Machine-learning estimates, not calculations

Crystal; Method; Remark; Ideal work of separation [J m⁻²]
cubic LaZn(110) with an orthorhombic W2C(010) overlayer; ML-predicted r2SCAN+rVV10; -; 3.6
I41/amd MoB(001) on R-3m Bi2Te2Se(0001); ML-predicted r2SCAN+rVV10; this method failed a lab check: work of separation; 0.8
R-3m MoB2(10-14) on Fm-3m Ca(100); ML-predicted r2SCAN+rVV10; -; 2.3
Pm-3n Nb3Pt(110) on Pm-3n Nb3Sn(100); ML-predicted r2SCAN+rVV10; -; 4.6
orthorhombic InBr(010) with a cubic VN(100) overlayer; ML-predicted r2SCAN+rVV10; this method failed a lab check: work of separation; 0.5
rhombohedral BaGeF6(01-12) with a tetragonal TiAl3(112) overlayer; ML-predicted r2SCAN+rVV10; this method failed a lab check: work of separation; 0.7
hexagonal Ru(10-10) with a trigonal PtSe2(0001) overlayer; ML-predicted r2SCAN+rVV10; -; 2.1
Fd-3m LaNi2(111) on Im-3m W(110); ML-predicted r2SCAN+rVV10; -; 3.2